{"formula": "amorphous As54Ge5Se41", "xc": "ML-HSE", "remark": "a learned potential made the glass", "estimated electronic band gap ignoring tail states [eV]": 2.0}
{"formula": "amorphous As15Si5Se80", "xc": "ML-r²SCAN+D3", "remark": "a learned potential made the glass", "estimated electronic band gap ignoring tail states [eV]": 1.7}
{"formula": "amorphous Si68Ga32 oxynitride with 27% N", "xc": "ML-HSE", "remark": "a learned potential made the glass", "estimated energy gap including band tails [eV]": 4.2}
{"formula": "amorphous silicon aluminum oxynitride (Si0.88Al0.12O1.363N0.385)", "xc": "ML-HSE", "remark": "a learned potential made the glass", "estimated energy gap including band tails [eV]": 5.0}
{"formula": "amorphous Si63La37 oxide", "xc": "ML-HSE", "remark": "a learned potential made the glass", "estimated energy gap including band tails [eV]": 5.8}
{"formula": "amorphous Si0.52S0.39As0.09", "xc": "ML-HSE", "remark": "a learned potential made the glass", "estimated electronic band gap ignoring tail states [eV]": 2.4}
{"formula": "amorphous Se0.37S0.32Sb0.24Si0.07", "xc": "ML-r²SCAN+D3", "remark": "a learned potential made the glass", "estimated electronic band gap ignoring tail states [eV]": 1.5}
{"formula": "amorphous Mg52Si35La13 oxide", "xc": "ML-HSE", "remark": "a learned potential made the glass", "estimated energy gap including band tails [eV]": 5.4}
{"formula": "amorphous Se0.66Sb0.17Ge0.1As0.07", "xc": "ML-r²SCAN+D3", "remark": "a learned potential made the glass", "estimated electronic band gap ignoring tail states [eV]": 1.6}
{"formula": "amorphous Te0.7Sb0.15Si0.15", "xc": "ML-HSE", "remark": "a learned potential made the glass", "estimated electronic band gap ignoring tail states [eV]": 1.4}
{"formula": "amorphous Se0.52As0.24Si0.13Ge0.11", "xc": "ML-r²SCAN+D3", "remark": "a learned potential made the glass", "estimated electronic band gap ignoring tail states [eV]": 1.8}
{"formula": "amorphous Si89Ti11 oxide", "xc": "ML-r²SCAN", "remark": "a learned potential made the glass", "estimated energy gap including band tails [eV]": 4.1}
{"formula": "amorphous S0.75Se0.13Ge0.07As0.05", "xc": "ML-r²SCAN+D3", "remark": "a learned potential made the glass", "estimated electronic band gap ignoring tail states [eV]": 2.2}
{"formula": "amorphous Si0.87La0.09Mg0.04Ox", "xc": "ML-HSE", "remark": "a learned potential made the glass", "estimated energy gap including band tails [eV]": 5.9}
{"formula": "amorphous Ta62Al30La8 oxynitride with 22% N", "xc": "ML-r²SCAN", "remark": "a learned potential made the glass", "estimated energy gap including band tails [eV]": 2.8}
{"formula": "amorphous Si0.62Sc0.29Y0.09Ox", "xc": "ML-HSE", "remark": "a learned potential made the glass", "estimated energy gap including band tails [eV]": 5.7}
{"formula": "amorphous Si61Mg39 oxynitride with 32% N", "xc": "ML-r²SCAN", "remark": "a learned potential made the glass", "estimated energy gap including band tails [eV]": 3.4}
{"formula": "amorphous Se14Te86", "xc": "ML-r²SCAN+D3", "remark": "a learned potential made the glass", "estimated electronic band gap ignoring tail states [eV]": 0.9}
{"formula": "amorphous silicon strontium yttrium oxynitride (Si0.78Sr0.18Y0.04O0.919N0.587)", "xc": "ML-r²SCAN", "remark": "a learned potential made the glass", "estimated energy gap including band tails [eV]": 3.4}
{"formula": "amorphous Si0.77Ti0.17La0.06Ox", "xc": "ML-HSE", "remark": "a learned potential made the glass", "estimated energy gap including band tails [eV]": 5.0}
{"formula": "amorphous lanthanum silicon aluminum oxynitride (La0.44Si0.4Al0.16O1.366N0.222)", "xc": "ML-HSE", "remark": "a learned potential made the glass", "estimated energy gap including band tails [eV]": 4.6}
{"formula": "amorphous Si0.49Al0.42Ta0.09Ox", "xc": "ML-r²SCAN", "remark": "a learned potential made the glass", "estimated energy gap including band tails [eV]": 4.1}
{"formula": "amorphous Se0.62As0.23Al0.15", "xc": "ML-r²SCAN+D3", "remark": "a learned potential made the glass", "estimated electronic band gap ignoring tail states [eV]": 1.7}
{"formula": "amorphous Te0.77As0.17Sb0.06", "xc": "ML-HSE", "remark": "a learned potential made the glass", "estimated electronic band gap ignoring tail states [eV]": 1.2}